Machine-learning estimates (not calculations)

hexagonal LiSr2CuP2 in P-6m2, No. 187 / ML-HSE06 / predicted bandgap 1.15 eV
monoclinic NaCr2F7 in P2/m, No. 10 / ML-r2SCAN+U / hole mass 17.2 mₑ
Lu7Ti2Ag2TeW2S8 in Amm2 / ML-r²SCAN / predicted bandgap 0.00 eV
orthorhombic SrNp3(PO4)3 in Imma, No. 74 / ML-r2SCAN+U and PBEsol+U / ε_s 13.9
rhombohedral YNp2Zn12Cd4O23 in R-3m, No. 166 / ML-HSE06 / predicted bandgap 2.67 eV
HgCdTeSe in R3m, In on Cd's site / ML-r2SCAN+rVV10 with HSE06 band edges (remark: further charges may be stable) / (+1/0) CTL above the VBM 0.36 eV
Ni (001)/AlN (10−10) (wurtzite type) / ML-r2SCAN+rVV10 (remark: this method failed a lab check) / W_sep 2.84 J/m2
melt-quenched amorphous As0.23Sb0.47Te0.16Se0.14 / ML-r2SCAN with HSE06's shift (remark: a learned potential made the glass; this method failed a lab check) / predicted E_Tauc 0.42 eV